# ML estimates (not calculations)

With ML-HSE06+SOC, we obtain for the Al0.3125Ga0.6875As0.9375Sb0.0625/AlPSb (37.5% Sb) heterojunction grown on GaAs(001) (remark: this method failed a lab check) a VBO (first layer − the second layer) of 0.00 eV.

Calculations on the InAlAs (75% In)/Hg0.1875Mg0.8125S0.0625Se0.9375 heterojunction grown on InAs(110) with ML-HSE06+SOC (remark: this method failed a lab check) yield a VBO (first layer − the second layer) of 1.20 eV.

Calculations on the AlSb/InAsP (68.75% P) heterojunction grown on MgS0.1875Se0.8125(110) with ML-HSE06+SOC (remark: this method failed a lab check) yield a VBO (first layer − the second layer) of 0.73 eV.

With ML-HSE06+SOC, we obtain for the GaAsP (43.75% P)/AlAsP (56.25% P) heterojunction grown on In0.375Al0.625As(001) (remark: this method failed a lab check) a VBO (first layer − the second layer) of 0.60 eV.

With ML-HSE06+SOC, we obtain for the Zn0.5625Cd0.4375Se0.375Te0.625/Hg0.3125Zn0.4375Cd0.125Mg0.125Te heterojunction grown on Zn0.75Cd0.25Te(001) (remark: this method failed a lab check) a VBO (first layer − the second layer) of -0.31 eV.

Calculations on the AlSb/InAsSb (43.75% Sb) heterojunction grown on InP(001) with ML-HSE06+SOC (remark: this method failed a lab check) yield a VBO (first layer − the second layer) of -0.22 eV.

Calculations on the GaAs/In0.75Al0.125Ga0.125P heterojunction grown on GaAs(001) with ML-HSE06+SOC (remark: this method failed a lab check) yield a VBO (first layer − the second layer) of 0.44 eV.

Calculations on the InAsP (25% P)/AlAs heterojunction grown on GaAs(001) with ML-HSE06+SOC (remark: this method failed a lab check) yield a VBO (first layer − the second layer) of 0.76 eV.

With ML-HSE06+SOC, we obtain for the AlGaN (50% Al)/In0.125Al0.5Ga0.375N heterojunction grown on GaN(0001) (remark: this method failed a lab check) a VBO (first layer − the second layer) of -0.14 eV.

With ML-HSE06+SOC, we obtain for the In0.25Al0.75As0.9375P0.0625/AlAsSb (37.5% Sb) heterojunction grown on In0.625Al0.375As(001) (remark: this method failed a lab check) a VBO (first layer − the second layer) of -0.24 eV.

Calculations on the Zn0.3125Cd0.6875Se0.375Te0.625/CdMgTe (75% Cd) heterojunction grown on MgSe0.1875Te0.8125(110) with ML-HSE06+SOC (remark: this method failed a lab check) yield a VBO (first layer − the second layer) of -0.07 eV.

Calculations on the In0.25Ga0.75As0.125P0.875/AlGaAs (31.25% Al) heterojunction grown on GaAs(001) with ML-HSE06+SOC (remark: this method failed a lab check) yield a VBO (first layer − the second layer) of -0.16 eV.

With ML-HSE06+SOC, we obtain for the CdSSe (43.75% Se)/AlGaSb (50% Al) heterojunction grown on GaAs(001) (remark: this method failed a lab check) a VBO (first layer − the second layer) of -1.86 eV.

With ML-HSE06+SOC, we obtain for In0.875Ga0.125As/ZnTe on In0.25Al0.75Sb(001) (remark: this method failed a lab check) a VBO (first layer − the second layer) of 0.17 eV.

Calculations on the AlPSb (75% Sb)/InGaP (93.75% In) heterojunction grown on AlSb(001) with ML-HSE06+SOC (remark: this method failed a lab check) yield a VBO (first layer − the second layer) of 0.29 eV.

With ML-HSE06+SOC, we obtain for the GaAsSb (75% Sb)/In0.6875Ga0.3125As0.25P0.75 heterojunction grown on In0.25Ga0.75As(001) (remark: this method failed a lab check) a VBO (first layer − the second layer) of 1.05 eV.